ML estimates for materials that may not exist (not calculations)

ML-r2SCAN+rVV10 run on rhombohedral PAuAl2Te4 (space group R3, no. 146) finished: vibrational contribution to the free energy at 200 K = -4.8 meV atom⁻¹
ML-r2SCAN meta-GGA run on hexagonal RbBa(CO3)F (space group P-6m2, no. 187) finished: vibrational contribution to the free energy at 200 K = 51.2 meV atom⁻¹
ML-r2SCAN meta-GGA run on Pb2CaMg3O6 (space group Fmmm) finished: vibrational contribution to the free energy at 200 K = 41.4 meV atom⁻¹
ML-r2SCAN+rVV10 run on monoclinic Ca4S3O3 (space group P2/c, no. 13) finished: vibrational contribution to the free energy at 200 K = 36.0 meV atom⁻¹
ML-r2SCAN meta-GGA run on rhombohedral Ba7Zr(BO3)6 (space group R-3, no. 148) finished: vibrational contribution to the free energy at 200 K = 67.0 meV atom⁻¹
ML-r2SCAN meta-GGA run on tetragonal Eu3Hf4FeSi4P7 (space group P4/mcc, no. 124) finished: vibrational contribution to the free energy at 200 K = 21.0 meV atom⁻¹
ML-r2SCAN meta-GGA run on tetragonal KAlGeO4 (space group I-4, no. 82) finished: vibrational contribution to the free energy at 200 K = 61.9 meV atom⁻¹
ML-r2SCAN+U run on triclinic Ba3Cr4B4PbO17 (space group P-1, no. 2) finished: vibrational contribution to the free energy at 200 K = 75.7 meV atom⁻¹